Estimates, from a fitted model

For each compound: ML-estimated shear modulus [GPa]; ML-estimated formation enthalpy [eV/atom]
Y0.99LuV2Bi0.01O8, 53 -3.15
molybdenum monocarbide, 238 -0.19
neodymium barium bismuth oxide Nd2BaBi2O7, 42.4 -2.58
AgGaTeSe, 17.3 -0.40
lithium lutetium chloride LiLuCl4, 10.9 -2.40
cesium yttrium manganese iodide Cs2YMn2I9, 5.6 -1.32
La2Pd(SeO3)4 (P21/c), 19.4 -1.79
Ti2.94Al1.1Fe0.06C1.8, 122 -0.81